Estimated by a model fitted to DFT

Q: What does estimated HSE06 give for the (Li<sub>i</sub> + Hf<sub>i</sub>) complex in monoclinic HfO<sub>2</sub> (remark: shallow levels aren't counted)?
A: The transition level above valence band (-1/-2) is 5.55 eV.

Task: estimate the ML-predicted HSE06 result for Lu on Si's site next to interstitial H in 4H-SiC [P63mc] (remark: shallow levels aren't counted).
Answer: transition level above valence band (0/-2) 2.7 eV

Task: estimate the ML-HSE06 result for the (Sn<sub>Si</sub> + La<sub>Si</sub>) complex in hafnon (HfSiO<sub>4</sub>) (remark: shallow levels aren't counted).
Answer: transition level above valence band (+1/0) 1.06 eV

Q: What does surrogate HSE06 give for Ge on Al's site next to a vacancy of O in theta-Al2O3 [C2/m] (remark: shallow levels aren't counted)?
A: The transition level above valence band (+3/+1) is 1.99 eV.

Q: What does ML-HSE06 give for the (Li<sub>i</sub> + Li<sub>i</sub>) complex in diamond cubic Si [Fd-3m, cubic] (remark: shallow levels aren't counted)?
A: The transition level above valence band (+2/0) is 0.96 eV.

Q: What does ML-HSE06 give for the (Si<sub>Hf</sub> + Re<sub>Zr</sub>) complex in ordered Hf<sub>0.5</sub>Zr<sub>0.5</sub>O<sub>2</sub> [Pc, monoclinic] (ordered alloy structure) (remark: shallow levels aren't counted)?
A: The transition level above valence band (-2/-3) is 5.01 eV.

Task: estimate the ML-predicted HSE06 result for vanadium at an interstitial site paired with Mo incorporated on the Ga sublattice in wurtzite GaN [P6<sub>3</sub>mc, hexagonal] (remark: shallow levels aren't counted).
Answer: transition level above valence band (+4/+3) 0.76 eV

Task: estimate the ML-predicted HSE06 result for vanadium at an interstitial site paired with Te incorporated on the N sublattice in wurtzite AlN (remark: shallow levels aren't counted).
Answer: transition level above valence band (0/-1) 5.46 eV